These calculated values have been blurred a little, so none is exact

approximate HSE06 predicts that S on O's site next to Ti on Hf's site in monoclinic HfO2 (P21/c) has a transition level above valence band (+4/+2) of 2.37 eV.